Machine-learning estimates, not calculations

surrogate r2SCAN+rVV10 predicts that Fm-3m Pt(111) on P-3m1 MgBr2(0001) (remark: this method failed a lab check: work of separation) has a W_sep of 0.44 J/m^2.